Surrogate-model predictions

With ML-r²SCAN+rVV10, we obtain for Sb(0001) deposited on HfGe₂(010) a work of separation per unit area of 1.1 J/m².

Calculations on HfH₂(112) deposited on TaC(100) with ML-r²SCAN+rVV10 yield a work of separation per unit area of 2.8 J/m².

With ML-r²SCAN+rVV10, we obtain for Au(100) deposited on Cu₂ZnSiTe₄(001) (remark: this method failed a lab check: work of separation) a work of separation per unit area of 1.3 J/m².

With ML-r²SCAN+rVV10, we obtain for Fm-3m ErAs(100) on R-3m GaGeTe(0001) (remark: this method failed a lab check: work of separation) a work of separation per unit area of 0.4 J/m².